Rough figures, taken from calculations and perturbed at random

m-HfO2, N at a site normally held by O with Ca on the Hf sublattice as its nearest neighbour; approximate HSE06; (+2/+1) level measured from the valence band maximum: 1.59 eV
4H-SiC, single Mg atom replacing Si immediately neighbouring Mg substituting for Si; approximate HSE06 (remark: Mg_Si–Mg_Si can rearrange into a lower defect); location of ε(+1/0) above the valence band edge: 0.41 eV
α-Al2O3 (R-3c), single C atom replacing Al in the first coordination shell of C on the Al sublattice; approximate HSE06; ε(+4/+3) referenced to the valence band edge: 0.22 eV
InGaZnO4 (P2/m), F on the O sublattice and substitutional Li on the Zn site side by side, an ordered alloy; approximate HSE06; transition level above valence band (+2/+1): 0.04 eV
rutile GeO2 (P42/mnm), As_Ge-As_Ge pair; approximate HSE06 (remark: at or just beyond a band edge in HSE06); transition level above valence band (0/-2): 4.6 eV
bixbyite Y2O3, 1NN complex of the Si-on-Y substitution with the Si_Y substitutional defect; approximate HSE06 (remark: the host may rearrange around Si_Y–Si_Y(0); the host may rearrange around Si_Y–Si_Y(-2)); thermodynamic 0/-2 level above the valence band: 5.21 eV
monoclinic ZrO2 (P21/c), F_O-F_O pair; approximate HSE06; (+1/0) level measured from the valence band maximum: 5.43 eV
α-quartz SiO2, one Sn atom in place of a host Si atom with the S_O substitutional defect as its nearest neighbour; approximate HSE06 (remark: the host may rearrange around S_O–Sn_Si(-1)); ε(0/-1) above the valence band maximum: 6.59 eV